Machine-learning estimates, not calculations

According to surrogate hybrid DFT (HSE06), As interstitial migration in 4H-carborundum (q = +3) has a migration barrier of 2.62 eV.
At the ML-hybrid DFT (HSE06) level, the Te-Al pair (Te_O–Al_Hf) in polar orthorhombic hafnium dioxide (Pca2_1, orthorhombic) shows a binding energy E_b (energy released on pairing) for Al_Hf[1+] + Te_O[6+] -> (Al_Hf–Te_O)[7+] of 3.63 eV.